Machine-learning estimates for materials that may not exist:

We ran ML-r2SCAN, quasi-harmonic to first order on SrNp(PO4)2 (space group Cmce) and found that its r2SCAN-calculated average linear thermal expansivity at room temperature is 7 10⁻⁶/K.
We ran ML-DFT-r2SCAN on MnOF₂ (space group C2/m) and found that its mean linear CTE at room temperature is 25 10⁻⁶/K.
We ran ML-r2SCAN, quasi-harmonic to first order on RhCrAlGe (space group F4̄3m) and found that its r2SCAN-calculated average linear thermal expansivity at room temperature is 14 10⁻⁶/K.
We ran ML-r2SCAN, quasi-harmonic to first order on Ta₄Ir₂C (space group Fd3̄m) and found that its r2SCAN-calculated average linear thermal expansivity at room temperature is 6 10⁻⁶/K.